ML estimates:

When BiPd4Au4 (P1) is calculated with ML-r2SCAN, the −Re(ε)/Im(ε) at a wavelength of 633 nm is 0.36.

When C16H14CdCl4S2Se2 (P21/c) is calculated with ML-r²SCAN+rVV10, the estimated volume deformation potential of the minimum direct band gap is 0.41 eV.

We ran ML-r2SCAN on Ti2PdAs2 (P63/mmc) and found that its reflectance trough wavelength is 480 nm.

We ran ML-r²SCAN with HSE06 band edges on a N-for-Si substitution (NSi) in Ca2Si (dicalcium silicide) (Pnma, #62) (under the most favorable growth conditions for the defect) (remark: further charges may be stable) and found that its E_form at the VBM (q = 0) is 1.41 eV.